Estimates, from a fitted model

Recall that the ML-estimated elastic modulus of Co2IrC is 250 GPa.
Yes — the room-temperature ML-estimated bulk modulus of Fe2Zr2O7 (Fd-3m) is 183 GPa.
By comparison, the ML-estimated bulk modulus B of ZrMn2AgBi2As is 65 GPa.
material=MgAlGeAs2P, property=ML-estimated band-gap energy, value=1.81 electronvolts
Figure 3. Structure of As4Ba2In2Sr, whose ML-estimated forbidden gap is 0.10 electron volts.
Nd5O9 is characterized by an ML-estimated formation enthalpy per atom of -3.4 eV/atom.
Here we consider Yb0.15Gd2.85ScO6 (R-3), which has an ML-estimated thermal conductivity of 3.3 W/m·K.
Cs3Re7BCl20 — ML-estimated band gap: 1.82 eV
Working with HfPS? Remember its ML-estimated characteristic Debye temperature is 378 K.
Reminder to self: ML-estimated Debye temperature of HfSn3GePd = 242 K.
Product: V0.04Pr1.96H7B5C4O14
ML-estimated volume per atom: 10.30 Å³ per atom
% CrPd3: ML-estimated volume per atom = 14.57 Å³